Cmcm ZrSi2(021) on I4/mmm Ba2ZnN2(001) | ML-r2SCAN+rVV10 (remark: this method failed a lab check) | work per unit area to separate the interface into two free surfaces 0.96 J/m^2
Mg3Ni2 (R-3) | ML-r2SCAN | plasma frequency 3.90 eV